Estimated by a model fitted to DFT

Crystal  Method  Remark  Work of separation [J/m²]
tetragonal Sr4As2O (101) grown on tetragonal SnO2 (101)  surrogate r²SCAN+rVV10  -  1.8
fcc Co (100) grown on tetragonal ZnSiAs2 (100)  surrogate r²SCAN+rVV10  this method failed a lab check: work of separation  2.3
cubic CaS (100) grown on orthorhombic LiC (101)  surrogate r²SCAN+rVV10  -  0.6
P42/mnm ZnF2(100) on P212121 ZnO2H2(001)  surrogate r²SCAN+rVV10  -  1.2